These calculated values have been blurred a little, so none is exact

silicon, nearest-neighbor pair of a Cu interstitial and C at a Si site
functional: approximate HSE06
remark: the host may rearrange around C_Si–Cu_i(-1)
transition level below conduction band (+1/-1): 0.47 eV

sapphire (Al2O3), complex of one H atom in an interstitial position and F at a site normally held by O at nearest-neighbour separation
functional: approximate HSE06
distance of the +2/0 level below the conduction band: 2.88 eV

monoclinic ZrO2 [P21/c], substitutional Ti on the Zr site adjacent to the Y_Zr substitutional defect
functional: approximate HSE06
energy of the 0/-1 transition below the conduction band bottom: 4.76 eV

monoclinic HfO2, Sr in place of one Hf atom paired with Sr on the Hf site
functional: approximate HSE06
remark: the host may rearrange around Sr_Hf–Sr_Hf(0); the host may rearrange around Sr_Hf–Sr_Hf(-2)
transition level below conduction band (0/-2): 4.04 eV

rutile GeO2 [P42/mnm], Ga at a Ge site
functional: approximate HSE06
energy of the 0/-1 transition below the conduction band bottom: 3.56 eV

α-quartz SiO2, S on O's site next to S on O's site
functional: approximate HSE06
remark: at or just beyond a band edge in HSE06
transition level below conduction band (0/-1): 0.26 eV

beta-Ga2O3, C_O-Ti_Ga complex
functional: approximate HSE06
remark: the host may rearrange around C_O–Ti_Ga(+5); C_O–Ti_Ga(+5) may not be converged
transition level below conduction band (+5/+3): 2.27 eV

C [Fd-3m], first-neighbour pair formed by Sn substituting for C and an extra H atom between lattice sites
functional: approximate HSE06
0/-1 transition level relative to the CBM (downward): 1.52 eV

wurtzite GaN, complex of As substituting for N and Li in place of one Ga atom
functional: approximate HSE06
remark: As_N–Li_Ga can rearrange into a lower defect
-1/-2 thermodynamic level below the CBM: 1.18 eV

crystalline InGaZnO4, with Ga and Zn ordered in rows, complex of a vacancy left by a missing Zn atom and substitutional Sn on the Ga site at nearest-neighbour separation
functional: approximate HSE06
remark: the host may rearrange around Sn_Ga–v_Zn(+2); a lower state of Sn_Ga–v_Zn(+2) may be missing
ε(+2/-1) measured down from the conduction band edge: 2.48 eV

wurtzite AlN, Ge occupying one Al site and Y substituting for Al side by side
functional: approximate HSE06
remark: the host may rearrange around Ge_Al–Y_Al(-1)
energy of the +1/-1 transition below the conduction band bottom: 0.5 eV